Task: estimate the ML-r2SCAN result for a (110) slab of ringwoodite (dimagnesium silicate) (from the bulk band edges).
Answer: ionization energy 6.82 eV